formula & method & remark & work of separation W$_{sep}$ [J m⁻²] \\
\hline
B-ended Mo$_2$B(001) (CuAl2 type) with a Pd(001) overlayer & ML-r2SCAN+rVV10 & this method failed a lab check & 4.45 \\